Approximate values from a learned model for real and hypothetical materials (not first-principles results):

- BaBiBS4 (P-1), (010) surface, from the bulk band edges: ML-r²SCAN ionization potential 5.71 eV
- monoclinic Mg4Ag5Pt (C2/m): ML-r²SCAN bulk modulus 84 GPa
- tetragonal BaAu6Si2 (P4/mmm): ML-r²SCAN bare plasma frequency ωpl 5.01 eV
- a-FeTeS (atomic ratio Fe:Te:S = 17:30:53): ML-r2SCAN with HSE06's shift (remark: a learned potential made the glass; this method failed a lab check) predicted optical band gap Eg from the Tauc plot 1.05 eV
- copper containing dissolved gallium at 850 kelvin: ML-r²SCAN grain boundary segregation free energy -0.22 eV
- tetragonal ordered Mg0.25Hg0.5Cd0.25Se (001) surface (I-42m): ML-r2SCAN+rVV10 ionization potential 5.96 eV
- monoclinic InGa2Sb3 (Cc), native Ga interstitial: ML-HSE (remark: further charges may be stable) (+/0) thermodynamic transition level above the valence band edge 0.67 eV
- a-Sc–La–Ba–O (25.8 at.% Sc, 10.6 at.% La, 4.5 at.% Ba and 59.1 at.% O): ML-r2SCAN+rVV10 (remark: a learned potential made the glass) mass density 4.83 g/cm3